Surrogate-model predictions

With surrogate HSE06, we obtain for the Mg_Si–S_Si complex in 4H-SiC (P63mc, No. 186) (remark: shallow levels aren't counted) a charge-state transition level (+/0) referenced to the VBM of 0.4 eV.
With surrogate HSE06, we obtain for the S_O–Co_i complex in monoclinic HfO2 (P21/c, No. 14) (remark: shallow levels aren't counted) a charge-state transition level (+/0) referenced to the VBM of 4.07 eV.
With estimated HSE06, we obtain for the P_Ge–Te_Ge complex in alpha-Ge (remark: shallow levels aren't counted) a charge-state transition level (2+/+) referenced to the VBM of 0.15 eV.
Calculations on Be on B's site next to Ti on B's site in h-BN (P63/mmc) with ML-estimated HSE06 (remark: shallow levels aren't counted) yield an acceptor ionization energy (0/−) of 3.96 eV.